Learned estimates of DFT results for possibly hypothetical materials.

RbAgGa2I8 in P-3, no. 147
functional: ML-r2SCAN+rVV10 shifted to the HSE06 gap
Abbe number: 16.2

Ba4BNbO8 in P2/c, no. 13
functional: ML-r2SCAN shifted to the HSE06 gap
Abbe number: 34.7

Sn14H22Ag3O16S2 in P-1, no. 2
functional: ML-r2SCAN+rVV10 shifted to the HSE06 gap
Abbe number: 11.0

MnH15C14NO2 in P21, no. 4
functional: ML-r2SCAN+rVV10 shifted to the HSE06 gap
Abbe number: 22.2

Ca7Mg7Hg3GeI30 in C2/m, no. 12
functional: ML-r2SCAN+rVV10 shifted to the HSE06 gap
Abbe number: 12.1

La2Pd2O7 in Fd-3m
functional: ML-r2SCAN shifted to the HSE06 gap
Abbe number: 6.8

Na4CdSi2Se6 in C2, no. 5
functional: ML-r2SCAN shifted to the HSE06 gap
Abbe number: 12.7

YBeBO4 in I-4
functional: ML-r2SCAN shifted to the HSE06 gap
Abbe number: 68

C11H10Mo2O6 in P-1, no. 2
functional: ML-r2SCAN+rVV10 shifted to the HSE06 gap
Abbe number: 11.6

Pb3(AsO4)2 in I-4, no. 82
functional: ML-r2SCAN shifted to the HSE06 gap with spin–orbit coupling
Abbe number: 21.1

Er2MoO6 in C2/c
functional: ML-r2SCAN shifted to the HSE06 gap
Abbe number: 23.4

MgInGaO4 in P4122, no. 91
functional: ML-r2SCAN+U shifted to the HSE06 gap
Abbe number: 34.2

AgZrF6 in F-43m, no. 216
functional: ML-r2SCAN shifted to the HSE06 gap
Abbe number: 8.7

Cd2HfZrO6 in P21/c
functional: ML-r2SCAN shifted to the HSE06 gap
Abbe number: 31.3

ErIn3W2O12 in Imm2, no. 44
functional: ML-r2SCAN shifted to the HSE06 gap
Abbe number: 23.8

Ba2P3NO12 in Pa-3, no. 205
functional: ML-r2SCAN shifted to the HSE06 gap
Abbe number: 44.7